Rough figures, taken from calculations and perturbed at random

compound	space group	system	theory	remark	result
rhombohedral LaAlO3	-	-1 state of As on interstitial sites	approximate r2SCAN	r2SCAN's barrier changed by -0.35 eV from the smaller supercell to the larger, so it may not be converged in the cell's size	energy barrier for diffusion (excluding formation) (in all three dimensions) 1.09 eV
4H-SiC	P63mc	defect pair of silicon-site arsenic and silicon-site vanadium	approximate HSE06	-	(+1/0) thermodynamic transition level below the conduction band edge 2.04 eV
wurtzite GaN	P63mc	Ga at an interstitial site immediately neighbouring the Zn-on-Ga substitution	approximate HSE06	Zn_Ga–Ga_i(+2) has rearranged away from the named sites	binding energy (positive if they attract) (Zn_Ga(-1) + Ga_i(+3) → Zn_Ga–Ga_i(+2)) 3.64 eV
wurtzite AlN	-	N vacancy adjacent to a single H interstitial	approximate HSE06	-	energy lowering upon pairing, v_N(+1) + H_i(-1) → v_N–H_i(0) 1.09 eV
Hf0.5Zr0.5O2 in hafnia's polar orthorhombic form, with Hf and Zr in alternate (001) planes	-	Si_Hf-H_i complex	approximate HSE06	-	charge-neutral pair binding energy 1.29 eV
monoclinic HfO2	P21/c	Mg_Hf-Sn_Hf complex	approximate HSE06	-	pair binding energy (Mg_Hf(0) + Sn_Hf(0) → Mg_Hf–Sn_Hf(0)) -0.02 eV
alpha-Al2O3	R-3c	C occupying one O site adjacent to N occupying one O site	approximate HSE06	-	binding energy associated with C_O(0) + N_O(-1) → C_O–N_O(-1) 0.84 eV
β-Si3N4	-	Al_Si-C_N pair	approximate HSE06	-	binding energy (Fermi level at the valence band's top) 0.16 eV
silicon	-	Au on Si's site next to Ga on Si's site	approximate HSE06	at or just beyond a band edge in HSE06	CBM-referenced depth of ε(+2/+1) 1.34 eV
zinc-blende SiGe	F-43m	P_Si-P_Si pair, an ordered alloy	approximate HSE06	P_Si–P_Si can rearrange into a lower defect; P_Si(+1) can rearrange into a lower defect	binding energy (positive if they attract) (between neutral defects) -0.18 eV
β-Ga2O3	-	Ge_Ga-Si_Ga pair	approximate HSE06	-	binding energy, neutral complex from neutral partners -0.24 eV
monoclinic ZrO2	-	nearest-neighbour configuration of substitutional La on the Zr site and Ti substituting for Zr	approximate HSE06	the host may rearrange around La_Zr–Ti_Zr(+1)	energy of the +1/0 transition above the valence band top 0.68 eV
zinc-blende GaAs	-	Si substituting for As with substitutional Zn on the Ga site as its nearest neighbour	approximate HSE06	-	binding energy of the neutral pair 0.6 eV
bulk 2H-MoS2	-	Mo vacancy next to an extra, interstitial H atom	approximate HSE06	-	pair binding energy (v_Mo(-1) + H_i(+1) → v_Mo–H_i(0)) 1.54 eV
hexagonal La2O3	-	F_O-Sr_La complex	approximate HSE06	-	E(0/-2) − E_VBM 5.22 eV
α-SnO	P4/nmm	single Na atom replacing Sn adjacent to the In-on-Sn substitution	approximate HSE06	-	transition level above valence band (0/-2) 0.49 eV
cubic BN	-	complex of carbon in place of one boron atom and silicon in place of one boron atom	approximate HSE06	at or just beyond a band edge in HSE06	0/-1 transition level relative to the CBM (downward) 0.27 eV
HfSiO4	I41/amd	lanthanum atom occupying a hafnium site paired with lanthanum on the hafnium site	approximate HSE06	-	binding energy (positive if they attract) (La_Hf(0) + La_Hf(0) → La_Hf–La_Hf(0)) 0.16 eV
cubic Y2O3	Ia-3	Si at an Y site beside Al in place of one Y atom	approximate HSE06	the host may rearrange around Al_Y–Si_Y(+3)	ε(+3/+2) above the valence band maximum 0.71 eV